Rough figures, taken from calculations and perturbed at random

{"compound": "alpha-Al2O3", "system": "interstitial Cu atom paired with N substituting for O at nearest-neighbour distance", "method": "approximate HSE06", "remark": "N_O–Cu_i(+5) may not be converged", "E(+5/+3) − E_VBM [eV]": 0.76}
{"compound": "sphalerite (ZnS)", "system": "Na occupying one Zn site next to substitutional Na on the Zn site", "method": "approximate HSE06", "ε(0/-2) referenced to the valence band edge [eV]": 1.13}